Crystal & Space group & Method & Result \\
\hline
cubic Ba2 Si1 Sn1 Sr1 & Fm-3m, no. 225 & ML-r2SCAN, quasi-harmonic to first order & average linear CTE at 300 K (r2SCAN) 16.9 10⁻⁶/K \\
orthorhombic Sr6InGa3As8 (strontium indium gallium arsenide) & I222, no. 23 & ML-r2SCAN meta-GGA & mean linear CTE at 300 K 14.4 10⁻⁶/K \\
orthorhombic CaBiTaO5 (calcium bismuth tantalum oxide) & Pbca, no. 61 & ML-r2SCAN, quasi-harmonic to first order & average linear CTE at 300 K (r2SCAN) 7.9 10⁻⁶/K \\
orthorhombic Ta3C4 (tantalum carbide) & Pnma, no. 62 & ML-r2SCAN meta-GGA & mean linear CTE at 300 K 5.2 10⁻⁶/K \\
hexagonal SrGa2O4 (strontium gallium oxide) & P63, no. 173 & ML-r2SCAN meta-GGA & mean linear CTE at 300 K 6.9 10⁻⁶/K \\
orthorhombic Zn2SnO4 (zinc tin oxide) & Imma, no. 74 & ML-r2SCAN meta-GGA & mean linear CTE at 300 K 7.2 10⁻⁶/K \\
Hf3P4 & P63/m & ML-r2SCAN meta-GGA & mean linear CTE at 300 K 7.1 10⁻⁶/K \\
orthorhombic Ge3 Pt1 Se10 Tl3 Y2 & Cmcm, no. 63 & ML-r2SCAN, quasi-harmonic to first order & average linear CTE at 300 K (r2SCAN) 16.9 10⁻⁶/K \\